Source of all values: a machine-learned model estimating the named method's output, not calculations or measurements. Some random noise has been added.

This section concerns the amorphous Ta0.8Zr0.2O2.4/SiGe3(001) heterointerface hosting one Au atom in an interstitial position (remark: an idealized interface; a learned potential made the glass), whose segregation energy per atom (most stable interface position minus a position inside the semiconductor) in estimated r2SCAN is -0.6 eV.
Estimated r2SCAN puts the segregation energy (dopant energy at the best interface site minus that inside the semiconductor) for W at an interstitial site where amorphous Nb2O5 meets Si(001) (remark: an idealized interface; a learned potential made the glass) at -0.1 eV.
The interfacial segregation energy (energy at the preferred interface site, taking the semiconductor interior as zero) for the Sr/Si(110) interface with a single S atom replacing Si (remark: an idealized interface), according to estimated r2SCAN, is -3.2 eV.
Result for YSn3 (relaxed from COD 4343790) on SiGe(001) with one Cl atom in an interstitial position at the interface (remark: an idealized interface), estimated r2SCAN level, bulk-to-interface transfer energy (dopant energy at the best interface site minus that in the semiconductor): about -4.42 eV.
